Neural-network predictions for possibly hypothetical materials (not simulated directly)

Crystal & Symmetry & Theory & Result \\
\hline
AlO₄V & Cc & ML-r2SCAN+U & refractive index at 589 nm 1.8 \\
C12H14Br2I4N2Pb & P21/c & ML-r2SCAN+rVV10 & predicted least direct gap with spin-orbit coupling 1.8 eV \\